glassy Nb25B32H43 (at.%, 2.160 g/cm3) was studied in ML-r2SCAN+rVV10 (remark: a learned potential made the glass), where its energy of formation from the elements equals -0.1 eV per atom.